{"compound": "amorphous La78Y22 oxide", "method": "ML-r2SCAN+rVV10", "remark": "a learned potential made the glass", "formation energy [eV/atom]": -3.7}
{"compound": "amorphous La40Ta30Hf30 oxide", "method": "ML-r2SCAN+rVV10", "remark": "a learned potential made the glass", "formation energy [eV/atom]": -3.6}
{"compound": "CsSCN", "space_group": "Pnma", "system": "(211) surface, from the bulk band edges", "method": "ML-hybrid DFT (HSE06)", "ionization potential [eV]": 6.3}
{"compound": "SrInBr2F", "space_group": "P4/nmm, tetragonal", "method": "ML-HSE06 with spin-orbit coupling", "predicted band gap [eV]": 2.6}
{"compound": "LaSm3Be2O8", "space_group": "P2/c, monoclinic", "system": "for T = 300 K", "method": "ML-DFT (r2SCAN)", "isotopically pure lattice thermal conductivity [W/(m K)]": 2.0}
{"compound": "Pm-3m Pd3Sn(100) on I4/mmm Sr2TiO4(001)", "method": "ML-r2SCAN+rVV10 with HSE06 band edges", "remark": "this method failed a lab check", "electron barrier [eV]": 1.2}
{"compound": "Amm2 BaTiO3(010) on Fm-3m BaO(100)", "method": "ML-r2SCAN+rVV10 with HSE06 band edges", "valence offset (film less substrate) [eV]": -1.9}
{"compound": "a-Mo45Ni41W14", "method": "ML-DFT (r2SCAN)", "remark": "a learned potential made the glass; the modulus is about 15% above a fully relaxed glass's", "Young's modulus [GPa]": 171}